Machine-learning estimates, not calculations

According to surrogate HSE06, tungsten substituting for indium paired with interstitial indium in In0.5Ga0.5As, with In and Ga in alternate (001) planes (the real alloy is mostly random) has a binding energy for all-neutral constituents of 0.66 eV.